ML-r2SCAN meta-GGA predicts that the RuAl/6H-SiC(0001) interface has an interface energy of 1.97 J/m².

ML-r2SCAN meta-GGA predicts that the Er₂Pt/Si(001) interface has an interface energy of 0.03 J/m².

ML-r2SCAN meta-GGA predicts that the Y₅Si₃/Ga₂AsSb(110) interface has an interface energy of -0.81 J/m².

ML-r2SCAN meta-GGA gives the YGe/CdSe(101̄0) interface an interface energy of -1.17 J/m².

ML-r2SCAN meta-GGA predicts that the Eu/diamond(001) interface has an interface energy of 3.05 J/m².

ML-r2SCAN meta-GGA predicts that the MgGa₂/AlGaAs₂(110) interface has an interface energy of 0.55 J/m².

ML-r2SCAN meta-GGA predicts that ZrZn on SiGe(001) has an interface energy of -0.04 J/m².

ML-r2SCAN meta-GGA gives the CaSi/GaAs(110) interface an interface energy of -0.55 J/m².

ML-r2SCAN meta-GGA gives the RhSn₂/GaP(001) interface an interface energy of 0.97 J/m².

ML-r2SCAN meta-GGA gives the VIr/AlN(0001) interface an interface energy of 2.22 J/m².

ML-r2SCAN meta-GGA gives the TiGe₂/Ga₂AsP(110) interface an interface energy of 0.95 J/m².

ML-r2SCAN meta-GGA predicts that the CuSe₂/CdSe(0001) interface has an interface energy of 0.38 J/m².

ML-r2SCAN meta-GGA gives NbCr2 on SiGe(001) an interface energy of 0.55 J/m².

ML-r2SCAN meta-GGA gives the V₃Ir/BeTe(110) interface an interface energy of 1.61 J/m².

ML-r2SCAN meta-GGA predicts that ZrCr2 on Ge(001) has an interface energy of -0.11 J/m².

ML-r2SCAN meta-GGA gives Co2Si on Si(111), with segregated Ag an interface energy of 0.58 J/m².

ML-r2SCAN meta-GGA predicts that the ScPd₃/AlN(101̄0) interface has an interface energy of 1.69 J/m².

ML-r2SCAN meta-GGA predicts that the VPd₃/AlGaAs₂(110) interface has an interface energy of 0.24 J/m².

ML-r2SCAN meta-GGA gives the YIr₂/3C-SiC(001) interface an interface energy of 1.48 J/m².

ML-r2SCAN meta-GGA gives the Zr/CdSe(0001) interface an interface energy of -1.05 J/m².

ML-r2SCAN meta-GGA gives Be on H-terminated diamond(001) an interface energy of 2.12 J/m².

ML-r2SCAN meta-GGA gives YIn on GaN(0001) an interface energy of 0.25 J/m².

ML-r2SCAN meta-GGA gives the Ca/β-Ga₂O₃(001) interface an interface energy of -5.75 J/m².

ML-r2SCAN meta-GGA predicts that the TaSn₂/H-terminated diamond(111) interface has an interface energy of -0.04 J/m².